ZnMgSiO4 in Imma by ML-r²SCAN => CBM effective mass 0.38 m0
AgBiSnTe3 in P21/m by ML-r²SCAN => static relative permittivity 93
melt-quenched amorphous Al0.41Sr0.23Lu0.19Hf0.17O0.401N0.713 by ML-r²SCAN+rVV10 (remark: a learned potential made the glass) => modulus of elasticity in tension 118 GPa
ML α-In2Se3 (tetrahedral In down) supported on Ni (110) by ML-r²SCAN+rVV10 with HSE06 band edges (remark: this method failed a lab check) => ΦBn 0.26 eV
melt-quenched amorphous In27Ga3Te70 by ML-r²SCAN+rVV10 (remark: a learned potential made the glass) => ΔE_form -0.21 eV atom⁻¹
melt-quenched amorphous Sr0.59Ta0.41O1.195N0.28 by ML-HSE (remark: a learned potential made the glass) => estimated bandgap with tail states 3.95 eV
stack with a mixed oxide of aluminum (75%) and sodium (25%) between amorphous SiO2 and amorphous HfO2 by ML-r²SCAN (remark: a learned potential made the glass; this method failed a lab check; the HfO2 is largely crystalline) => Vth change -0.460 V
PtGa2 on β-Ga2O3(001) by ML-r²SCAN with HSE06 band edges (remark: this method failed a lab check) => ΦBn 0.97 eV
P4/mmm TiAl(001) on Fm-3m ZrN(100) by ML-r²SCAN+rVV10 (remark: this method failed a lab check) => W_sep 3.00 J/m2
cubic TiPtSn (110) on a cubic BeSe (110) substrate by ML-r²SCAN+rVV10 with HSE06 band edges => band offset VBM(TiPtSn) − VBM(BeSe) 1.39 eV
Lu5Si3/4H-SiC (000-1) Schottky junction by ML-r²SCAN => interface energy E_int 1.66 J/m2
Cs2W(O2)4 in P21/c, (101) surface, from the bulk band edges by ML-HSE => ionization potential 5.79 eV